cubic AsCd$_3$O (Pm-3m) / ML-r²SCAN+rVV10 / reflectance at a wavelength of 450 nm: 40.6 %